Properties predicted by machine learning for materials that may not exist (not calculations)

At the ML-r2SCAN level, RhPtAl2 (Fm-3m, No. 225) shows a ħω_p of 6.9 eV.
According to ML-r2SCAN, Hf3NbZr4 (Pmmm, No. 47) has a ħω_p of 4.4 eV.
At the ML-r2SCAN level, Ho3PdC (Pmmm, No. 47) shows a ħω_p of 2.5 eV.
According to ML-r2SCAN, Hf3NiIr2AuPb2 (P1, No. 1) has a ħω_p of 2.3 eV.
According to ML-r2SCAN, MoZn4N5 (Immm, No. 71) has a ħω_p of 2.5 eV.
At the ML-r2SCAN, from the Fermi surface level, PtMnAl6 (P4/mmm, No. 123) shows a directionally averaged Drude plasma energy of 4.1 eV.
At the ML-r2SCAN level, CaIr2O5 (Cmc21, No. 36) shows a ħω_p of 1.8 eV.
According to ML-r2SCAN, Y6Fe2Si9Ni8Ir (Amm2, No. 38) has a ħω_p of 2.0 eV.
At the ML-r2SCAN level, Hf3Pd2Cu (P4/mmm, No. 123) shows a ħω_p of 4.8 eV.
At the ML-r2SCAN level, Ca3In3Pb8 (Immm, No. 71) shows a plasma energy ħω_p (r2SCAN) of 4.4 eV.
According to ML-r2SCAN, from the Fermi surface, NbVCo2 (P4/mmm, No. 123) has a directionally averaged Drude plasma energy of 4.1 eV.
At the ML-r2SCAN, from the Fermi surface level, Pd8Sn16H (Immm, No. 71) shows a directionally averaged Drude plasma energy of 4.3 eV.